These calculated values have been blurred a little, so none is exact.

The entry for Zn on Al's site next to interstitial H in wurtzite AlN (P63mc) records the approximate HSE06 Eb (neutral defects, isolated defects minus complex) as about 4.81 eV.
The approximate HSE06 functional places the Eb (neutral defects, isolated defects minus complex) for a Li_Ga-v_N pair in wurtzite gallium nitride (#186) at about 4.47 eV.
Note that the approximate r2SCAN+rVV10 with HSE06 band edges CBM of InOCl relative to CdPSe3 for InOCl on CdPSe3 is about -1.13 eV.
Evaluating the barrier to long-range migration in three dimensions for B interstitial migration in zinc-blende ZnS (q = -1) with approximate r2SCAN gives 0.64 eV.
The approximate HSE06 data give the energy change on moving from the main interface site to an interstitial site in the bulk of silicon for interstitial H at the Ge/Si(110) interface (1.59×10¹⁴ cm⁻²) as about -0.06 eV.
According to approximate HSE06 + spin-orbit coupling, the energy change on segregation from the bulk for Se for Si in plane 2 (site 2, with 4 Si as neighbours) at a contact of amorphous Pt0.50Si0.50 on Si, sample 4 equals about -1.50 eV.
The approximate HSE06 value of the Eb (Fermi energy at the conduction band edge, isolated defects minus complex) for an Al_Sn-Ga_Sn pair in cassiterite (tin dioxide) is -0.49 eV.
Note that the approximate HSE06 trap depth Ec − Et (-2/-3) for a F_C-v_Si pair in 4H-silicon carbide is about 0.62 eV.
With the approximate HSE06 functional, the Eb (neutral defects, isolated defects minus complex) for Al on Mg's site next to Al on Mg's site in MgO (Fm-3m) works out to about -0.7 eV.
